Within ML-r²SCAN, InPdZr3 [#221] is found to have an ε″ (interband, 0.5 eV) of 65. Nb8Pb4Se4Ta7Ti [#5] was studied in ML-r²SCAN, where its ε″ (interband, 0.5 eV) equals 66. InMgSr3 [#12] was studied in ML-r²SCAN, where its ε″ (interband, 0.5 eV) equals 68. Hf3Sc10Ge11 [P21/m] was studied in ML-r²SCAN, where its ε″ (interband, 0.5 eV) equals 50. BaGePd2 [#63] was studied in ML-r²SCAN, where its ε″ (interband, 0.5 eV) equals 27.5. Sn16At3Rh4Au9 [Amm2] was studied in ML-r²SCAN, where its ε″ (interband, 0.5 eV) equals 65. Within ML-r²SCAN, Pd8Ti2Zr [#2] is found to have an ε″ (interband, 0.5 eV) of 66. Within ML-r²SCAN, Ni2AuMn [Fm-3m] is found to have an ε″ (interband, 0.5 eV) of 29.5. Within ML-r²SCAN, Nb5Zn6Zr [#10] is found to have an ε″ (interband, 0.5 eV) of 68. NbVSe6 [Pm] was studied in ML-r2SCAN+rVV10, where its ε″ (interband, 0.5 eV) equals 13.3. Ag9CuSc2 [#123] was studied in ML-r²SCAN, where its ε″ (interband, 0.5 eV) equals 86. Si2Zn3 [P-3m1] was studied in ML-r²SCAN, where its ε″ (interband, 0.5 eV) equals 13.4. Within ML-r²SCAN, MgRhTe [#216] is found to have an ε″ (interband, 0.5 eV) of 16.0. Within ML-r²SCAN, NiPtZr [#63] is found to have an ε″ (interband, 0.5 eV) of 58. Na7Ta7Zn7Te7Pt [Pnma] was studied in ML-r²SCAN, where its ε″ (interband, 0.5 eV) equals 12.8. LaPd5Sr4 [#123] was studied in ML-r²SCAN, where its ε″ (interband, 0.5 eV) equals 25.6.